Estimates for ideal, clean interfaces

We ran ML-estimated r2SCAN+rVV10 on Pm-3m CuAu3(110) deposited on P6/mmm LaZn5(10-10) and found that its work of separation is 3.5 J/m².
When Cmcm Nb2B3(010) deposited on I41/a BaAu2O4(100) is calculated with ML-estimated r2SCAN+rVV10 (remark: this method failed a lab check: work of separation), the work of separation is 4.74 J/m².
When I41md NbAs(001) on Cmcm V2B3(010) is calculated with ML-estimated r2SCAN+rVV10, the work of separation is 4.57 J/m².
We ran ML-estimated r2SCAN+rVV10 on Pnma Ni3B(010) deposited on Pna21 ZnGeN2(100) (remark: this method failed a lab check: work of separation) and found that its work of separation is 2.85 J/m².
We ran ML-estimated r2SCAN+rVV10 on P-3m1 SiTe2(10-10) on R-3m NaInS2(10-11) (remark: this method failed a lab check: work of separation) and found that its work of separation is 0.26 J/m².
When P63/mmc V2AlC(0001) deposited on P-62m Pd2Ge(11-21) is calculated with ML-estimated r2SCAN+rVV10, the work of separation is 4.3 J/m².
When P63/mmc Zn(0001) deposited on P42/mnm IrO2(100) is calculated with ML-estimated r2SCAN+rVV10, the work of separation is 2.35 J/m².
When P-3m1 PdTe2(0001) on P63/mmc WS2(0001) is calculated with ML-estimated r2SCAN+rVV10 (remark: this method failed a lab check: work of separation), the work of separation is 0.28 J/m².
We ran ML-estimated r2SCAN+rVV10 on Fm-3m PbS(100) deposited on Pnnm RuAs2(010) and found that its work of separation is 0.76 J/m².
We ran ML-estimated r2SCAN+rVV10 on Pm-3m HoRh(111) deposited on Cmcm HfTe5(010) and found that its work of separation is 1.92 J/m².
We ran ML-estimated r2SCAN+rVV10 on Pnma YFeO3(100) deposited on Fm-3m K2Pt(110) and found that its work of separation is 1.43 J/m².
When Fd-3m Mg2GeO4(110) deposited on Pnma SrHfO3(001) is calculated with ML-estimated r2SCAN+rVV10, the work of separation is 3.23 J/m².
We ran ML-estimated r2SCAN+rVV10 on Cmcm CrB(010) deposited on I4/mmm TiGa3(112) and found that its work of separation is 4.04 J/m².
When Zn(0001) on MgGa2O4(001) (spinel structure) is calculated with ML-estimated r2SCAN+rVV10 (remark: this method failed a lab check: a work of adhesion's change between two substrates), the work of separation is 0.57 J/m².
We ran ML-estimated r2SCAN+rVV10 on P213 CoSi(110) deposited on Pm-3m YbHg(110) and found that its work of separation is 2.5 J/m².
We ran ML-estimated r2SCAN+rVV10 on P-31m CaSb2O6(11-20) deposited on Fd-3m Si(111) and found that its work of separation is 3.32 J/m².
When I4/mcm Mo2B(001) on Pm-3m ScPd3(100) is calculated with ML-estimated r2SCAN+rVV10, the work of separation is 4.6 J/m².
We ran ML-estimated r2SCAN+rVV10 on P6422 TaSi2(0001) deposited on Pm-3m Ni3Ge(111) and found that its work of separation is 4.88 J/m².
When CuAu(101) deposited on NiSi(210) (MnP type) is calculated with ML-estimated r2SCAN+rVV10 (remark: this method has passed no lab check, and failed one on pairs that react), the work of separation is 2.61 J/m².
When Fm-3m PtSn2(110) deposited on Cmcm La3TaO7(001) is calculated with ML-estimated r2SCAN+rVV10 (remark: this method failed a lab check: work of separation), the work of separation is 0.77 J/m².
We ran ML-estimated r2SCAN+rVV10 on P63/mmc InSe(0001) deposited on Fm-3m TbN(100) and found that its work of separation is 0.45 J/m².
When P4/mmm TiAl(101) deposited on Pnma Co2Si(101) is calculated with ML-estimated r2SCAN+rVV10, the work of separation is 4.6 J/m².
We ran ML-estimated r2SCAN+rVV10 on Fm-3m Th(111) deposited on P213 PtAl(111) and found that its work of separation is 3.82 J/m².
We ran ML-estimated r2SCAN+rVV10 on C2/m TaSb2(20-1) on Im-3m Nb(110) and found that its work of separation is 2.8 J/m².